Neither calculated nor measured, every value below is a machine-learned model's estimate of what the named method would find. Some random noise has been added.

The surrogate r2SCAN functional places the relaxed film-substrate work of separation for TaN-ended ε-Fe2N-type Ta2N(11-21) coated with Mo(110), with 8.8e14 atoms/cm² of F at the boundary (remark: not checked against measurements) at 0.53 J/m².
The surrogate HSE06 prediction for the total binding energy (neutral cluster relative to all its separate neutral parts, positive if bound) of a vacancy decorated with four Sb on adjacent substitutional sites in Si (Fd-3m) is 6.41 eV.
Question: For an extra Ni atom between lattice sites placed at the HfMo2-on-Si(110) interface (remark: an idealized interface), what is the bulk-to-interface segregation energy in surrogate r2SCAN? Answer: -2.6 eV.
Surrogate r2SCAN | an interface holding 7.0e14 atoms/cm² of H between Au(001) and B-ended aluminium diboride-type NbB2(0001) (remark: not checked against measurements) | film-substrate work of separation (including relaxation, with the impurity remaining on the surface where it is more stable) | about 1.0 J/m2
Estimated pairwise binding energy for the nearest-neighbour pair of Sb occupying one N site and the Sb_N substitutional defect in BN (P63/mmc) (remark: all defects neutral) (surrogate HSE06): about 0.99 eV.
According to surrogate r2SCAN, the relaxed work of separation (cost per unit area of detaching the film, with the impurity on the more favourable face) for W(110) on orthorhombic perovskite-type LaScO3(100) with a sheet density of 8.7e14 C atoms per cm² trapped beneath the film (remark: not checked against measurements) equals about 0.79 J/m2.
The surrogate r2SCAN prediction for the relaxed work of adhesion of an interface holding an amount of O equivalent to 2/3 ML between Co(0001) and monoclinic tungsten trioxide-type WO3(001) (remark: not checked against measurements) is about 0.2 J/m2.
In the case of Ag(001) bonded to molybdenum disilicide-type MoSi2(001) with N impurities at 1.1e15 cm⁻² in between (remark: this method has passed no lab check, and failed one on pairs that react), the interfacial work of separation from surrogate r2SCAN+rVV10 is 1.3 J/m2.
Next is the B_Si substitutional defect at an interface site in the ScPd2Ga/Si(001) stack (remark: an idealized interface), where surrogate r2SCAN puts the energy of segregation (dopant at the optimal interface site minus dopant in the semiconductor) at -0.9 eV.
For the Sn(100)/PdCoO2(01-12) (delafossite structure) stack with H at 0.50 monolayer coverage between the layers (remark: this method has passed no lab check, and failed one on pairs that react), we find the surrogate r2SCAN+rVV10 work of separation to be about 1.2 J/m².
